ML estimates for known or invented materials

When the (112) facet of Au7SnSb2 in I4/mmm is calculated with ML-DFT (r2SCAN), the O adsorption energy (r2SCAN) is 1.38 eV.
When the (210) facet of Cs6RbCu2TcTe13 in Pm is calculated with ML-r2SCAN+rVV10, the IP is 3.76 eV.
We ran an ML model of a dielectric-dependent hybrid+SOC on the interface of KNbO3 with Sr0.5Ba0.5TiO3 on a (001) SrTiO3 substrate (remark: this method failed a lab check) and found that its conduction band offset Ec(Ba0.5Sr0.5TiO3) − Ec(KNbO3) is 0.64 eV.
When Ca5Mn11BeMgP12 in P1 is calculated with ML-DFT (r2SCAN), the compression modulus is 65 GPa.